| Compound | Space group | Method | Estimated E_gap [eV] |
|---|---|---|---|
| Co3MnPt4Sr2 | P-4m2, tetragonal | ML-DFT (r2SCAN) | 0.00 |